Approximate values from a learned model for known or invented materials (not calculations)

When a Lu3N10Sc2Y5(100) slab (#2) is calculated with ML-DFT (r2SCAN), the estimated gap at face is 0.4 eV. When AgHfPd (#129) is calculated with ML-DFT (r2SCAN) (remark: probably metallic, and in good metals electrons carry most of the heat), the minimum lattice thermal conductivity is 0.70 W/(m K). When MgRu6Zr5 (#71) is calculated with ML-DFT (r2SCAN) (remark: probably metallic, and in good metals electrons carry most of the heat), the minimum lattice thermal conductivity is 1.0 W/(m K). When AlBiSe14 (#38) is calculated with ML-DFT (r2SCAN), the transverse sound speed is 1.4 km/s. We ran ML-DFT (r2SCAN) on HgLaMgO6Ru (#7) and found that its distance to the next conduction band of its spin is 0.0 eV. We ran ML-DFT (r2SCAN) on O6SbTlU (#74) and found that its estimated least direct gap with spin-orbit coupling is 1.8 eV. When SrCu(CO3)Cl2 (P63/m) is calculated with ML-DFT (r2SCAN), the highest longitudinal phonon frequency at gamma is 1529 cm-1. When Hg2MgSr2 (#127) is calculated with ML-DFT (r2SCAN), the interband ε2 (1.25 eV) is 20. When KC4O2N2H3S (#12) (temp. 300 K) is calculated with ML-DFT (r2SCAN), the median speed (heat carriers) is 2.1 km/s. We ran ML-DFT (r2SCAN) on Ru4ThZr5 (#123) and found that its interband ε2 (0.5 eV) is 72. We ran ML-r²SCAN+rVV10 on Ru (0001) on a Mo2N (001) substrate and found that its spacing is 2.2 Å. When Y3Cr4As4O2 (I4/mmm) is calculated with ML-DFT (r2SCAN), the interband ε2 (1.5 eV) is 9. When Ca9Ge8In18Sr4 (#164) is calculated with ML-DFT (r2SCAN), the resistivity times mean free path along worst axis is 82 ×10⁻¹⁶ Ω m². When Mg2FeAl (Fm-3m) is calculated with ML-DFT (r2SCAN), the spin polarisation of current is 52 %. We ran ML-DFT (r2SCAN) on N3PdY4 (#65) and found that its states at the Fermi level is 0.32 per eV per atom. We ran ML-DFT (r2SCAN) on Co2Ni3Pt3Ru (#47) and found that its size of the spin polarisation at Fermi level is 47 %.